Within ML-r2SCAN, glassy SiZrOxNy (Si:Zr = 88:12, O:N = 81:19) (remark: a learned potential made the glass) is found to have a dielectric constant κ (static) of 5.7.
Within ML-r2SCAN+rVV10, glassy W₀.₇₆Al₀.₂₄O₂.₆₄ (remark: a learned potential made the glass) is found to have an elastic modulus (E) of 41 GPa.
Within ML-r2SCAN+rVV10 with HSE06 band edges, Fd-3m Ge(100) on F-43m CdSe(110) is found to have a ΔEv (Ge relative to CdSe) of 1.5 eV.
Within ML-HSE06, ordered LiMg₀.₈Hg₁.₂AlTe₄ in Pmn2₁ is found to have an electronic contribution to the dielectric constant of 6.7.